Machine-learning estimates, not calculations

| Crystal | Method | Remark | Result |
|---|---|---|---|
| Ca(111) on rock salt-type TaN(110) | ML-predicted r²SCAN+rVV10 | this method has passed no lab check, and failed one on pairs that react | ideal work of separation (W_sep) 3.06 J/m2 |
| Fm-3m Cu(110)/R32 Ni3Se2(10-11) stack | ML-predicted r²SCAN+rVV10 | - | separation work 1.78 J/m2 |
| Pm-3n Mo3Ga(111)/Pnma SrZnO2(001) stack | ML-predicted r²SCAN+rVV10 | this method failed a lab check: work of separation | separation work 2.4 J/m2 |
| Cmcm FeAl6(001)/I4/mcm Mo5Si3(110) stack | ML-predicted r²SCAN+rVV10 | - | separation work 3.65 J/m2 |
| Pm-3m Pd3Sn(100) on Pa-3 MgSe2(100) | ML-predicted r²SCAN+rVV10 | this method failed a lab check: work of separation | separation work 1.65 J/m2 |
| Cu(111) on La-terminated La2SiO5(010) | ML-predicted r²SCAN+rVV10 | this method failed a lab check: a work of adhesion's change between two substrates | ideal work of separation (W_sep) 0.95 J/m2 |
| Sc(0001) on Zr-ended SrZrO3(010) (orthorhombic perovskite structure) | ML-predicted r²SCAN+rVV10 | this method failed a lab check: a work of adhesion's change between two substrates | ideal work of separation (W_sep) 1.85 J/m2 |
| Pnnm PtGe2(110) on Imm2 Cu2SnTe3(010) | ML-predicted r²SCAN+rVV10 | - | separation work 0.65 J/m2 |
| I4_122 CdAs2(100)/P-3m1 AgScSe2(10-12) stack | ML-predicted r²SCAN+rVV10 | - | separation work 0.77 J/m2 |
| Cmc2_1 MoP2(021)/Fm-3m PtIn2(111) stack | ML-predicted r²SCAN+rVV10 | - | separation work 1.66 J/m2 |
| I41/amd Mo2N(100) on P42/mnm CoGa3(111) | ML-predicted r²SCAN+rVV10 | - | separation work 2.8 J/m2 |
| P-42_1c Pd4S(001)/R-3c LaAlO3(10-14) stack | ML-predicted r²SCAN+rVV10 | this method failed a lab check: work of separation | separation work 1.55 J/m2 |
| P4/mbm Hf3Si2(111)/Fm-3m Al(100) stack | ML-predicted r²SCAN+rVV10 | - | separation work 3.16 J/m2 |
| P-3m1 Ta2C(0001)/P2/c InTaO4(010) stack | ML-predicted r²SCAN+rVV10 | this method failed a lab check: work of separation | separation work 2.89 J/m2 |
| Fd-3m ZrMo2(111)/Pa-3 PdSb2(100) stack | ML-predicted r²SCAN+rVV10 | - | separation work 3.33 J/m2 |
| CuPd(110) on BeAl2O4(100) (olivine structure) | ML-predicted r²SCAN+rVV10 | this method failed a lab check: a work of adhesion's change between two substrates | ideal work of separation (W_sep) 1.56 J/m2 |
| Pm-3m HoMg(100)/P4_2/nmc ZrO2(100) stack | ML-predicted r²SCAN+rVV10 | this method failed a lab check: work of separation | separation work 2 J/m2 |
| I4_1md NbP(001)/Pm-3m ScRh3(110) stack | ML-predicted r²SCAN+rVV10 | - | separation work 4.78 J/m2 |
| Pbca HfO2(010)/C2/c YNbO4(010) stack | ML-predicted r²SCAN+rVV10 | - | separation work 2.72 J/m2 |
| V(110) on baddeleyite-type ZrO2(111) | ML-predicted r²SCAN+rVV10 | this method failed a lab check: a work of adhesion's change between two substrates | ideal work of separation (W_sep) 2.5 J/m2 |
| Pm-3m LaCd(110) on I-42d CuInS2(110) | ML-predicted r²SCAN+rVV10 | this method failed a lab check: work of separation | separation work 1.98 J/m2 |
| P6_3/m Nb3Se4(10-10)/Fm-3m Pt(100) stack | ML-predicted r²SCAN+rVV10 | - | separation work 2.54 J/m2 |
| P63/mmc Be(0001) on Fm-3m NiO(100) | ML-predicted r²SCAN+rVV10 | this method failed a lab check: work of separation | separation work 1.3 J/m2 |
| I4_1/amd Mo2N(001)/I-42d AgAlSe2(101) stack | ML-predicted r²SCAN+rVV10 | this method failed a lab check: work of separation | separation work 1.6 J/m2 |
| Al(001) on Al-terminated Ti2AlN(0001) | ML-predicted r²SCAN+rVV10 | this method has passed no lab check, and failed one on pairs that react | ideal work of separation (W_sep) 2.26 J/m2 |
| Pm-3m Ti3AlN(110)/Im-3m K(100) stack | ML-predicted r²SCAN+rVV10 | - | separation work 0.79 J/m2 |
| C2/m Y2Si2O7(010)/P-62m CaP(10-10) stack | ML-predicted r²SCAN+rVV10 | - | separation work 1.24 J/m2 |
| Fm-3m Cu(100) on Cmcm YGe(111) | ML-predicted r²SCAN+rVV10 | - | separation work 2.33 J/m2 |
| P63/mmc Ru(0001) on Fm-3m Ag(100) | ML-predicted r²SCAN+rVV10 | - | separation work 2.95 J/m2 |
| Pm-3m LuPd(110) on Pa-3 PdAs2(100) | ML-predicted r²SCAN+rVV10 | - | separation work 2.51 J/m2 |
| Cmcm SrSn(010)/P-31m SrSb2O6(11-20) stack | ML-predicted r²SCAN+rVV10 | this method failed a lab check: work of separation | separation work 1.67 J/m2 |
| F-43m CdTe(110)/Pm-3m RbCaF3(110) stack | ML-predicted r²SCAN+rVV10 | - | separation work 0.64 J/m2 |